# ML estimates for real and hypothetical materials

ML-RPBE predicts that the (110) surface of Co21Ga2Zr6 (space group Fm-3m) has a H adsorption energy (RPBE) of -0.78 eV. an ML model of the study of adsorption in HSE06 (starting from r2SCAN's structures) predicts that the NNd3O3 (100) surface (space group #62) has a HSE06 adsorption energy of CO of -0.92 eV. ML-RPBE predicts that the Bi2O10Se3 (110) surface (space group #15) has an O adsorption energy (RPBE) of 3.12 eV. an ML model of the study of adsorption in HSE06 (starting from r2SCAN's structures) predicts that the CHfInSc2 (110) surface (space group #123) has a DFT-HSE06 adsorption energy of atomic hydrogen of -1.09 eV. ML-BEEF-vdW, on RPBE's structures predicts that the B4Ho3LaO12 (010) surface (space group #54) has a BEEF-vdW hydrogen adsorption energy E_ads of 1.17 eV. ML-DFT (r2SCAN) predicts that the As2V (100) surface (space group #58) has an energy of adsorption of NH3 (r²SCAN meta-GGA) of -0.99 eV. ML-RPBE predicts that the (001) surface of Mn2InGa3Bi3 (space group Fmmm) has a COOH adsorption energy (RPBE) of 0.04 eV. ML-RPBE predicts that the CHf2 (100) surface (space group #227) has a H adsorption energy (RPBE) of -0.91 eV. an ML model of the study of adsorption in HSE06+D4 (starting from r2SCAN+rVV10's structures) predicts that the B2MoTi (101) surface (space group #38) has a ΔE_ads(CO) at the HSE06-D4 level of -2.59 eV. an ML model of the study of adsorption in HSE06+D4 (starting from r2SCAN's structures) predicts that the B2 BiU (110) surface has a H adsorption energy (HSE06+D4) of -0.28 eV. ML-RPBE gives the Ge6Hf2Ta (201) surface (space group #21) a H adsorption energy (RPBE) of -0.12 eV. ML-DFT (r2SCAN) gives the CGe3Sc5 (0001) surface (space group #193) a meta-GGA (r2SCAN) adsorption energy for *H of -1.00 eV. an ML model of the study of adsorption in HSE06 (starting from r2SCAN's structures) predicts that the (11-1) surface of La2Ni2Al (space group C2/c) has a DFT-HSE06 adsorption energy of atomic hydrogen of -0.82 eV. an ML model of the study of adsorption in HSE06+D4 (starting from r2SCAN's structures) gives the CaLi9Mg3 (212) surface (space group #131) a ΔE_ads(CO) at the HSE06-D4 level of -1.43 eV. ML-RPBE gives the (001) surface of Zr2CuSi2 (space group C2/m) a H adsorption energy (RPBE) of -0.46 eV. an ML model of the study of adsorption in HSE06+D4 (starting from r2SCAN's structures) gives the CdHfO3 (0001) surface (space group #148) a ΔE_ads(COOH) at the HSE06-D4 level of 0.57 eV. ML-BEEF-vdW, on RPBE's structures gives the CIr6Tm5 (010) surface (space group #65) a BEEF-vdW hydrogen adsorption energy E_ads of -1.00 eV. an ML model of the study of adsorption in HSE06 (starting from r2SCAN's structures) gives the BCo2GdPd2 (001) surface (space group #35) a DFT-HSE06 adsorption energy of atomic hydrogen of -0.75 eV. an ML model of the study of adsorption in HSE06 (starting from r2SCAN's structures) predicts that the AsS2Sb2 (111) surface (space group #12) has a HSE06 adsorption energy of NH3 of -0.54 eV. an ML model of the study of adsorption in HSE06+D4 (starting from r2SCAN's structures) gives the (11-21) surface of NbGe2 (space group P6222) a ΔE_ads(H2O) at the HSE06-D4 level of -1.05 eV. an ML model of the study of adsorption in HSE06+D4 (starting from r2SCAN+rVV10's structures) gives the BiPtSe (100) surface (space group #198) a S adsorption energy (HSE06+D4) of 0.03 eV. ML-RPBE predicts that the (001) surface of Sc5Ga5Sb2Te8 (space group C2/m) has an OOH adsorption energy (RPBE) of 3.46 eV. ML-DFT (r2SCAN) predicts that the (116) surface of Ni4Pd5 (space group I4/mmm) has a meta-GGA (r2SCAN) adsorption energy for *H of -0.53 eV. an ML model of the study of adsorption in HSE06+D4 (starting from r2SCAN's structures) predicts that the (010) surface of Ta14NbRu (space group Cmmm) has a S adsorption energy (HSE06+D4) of -3.71 eV.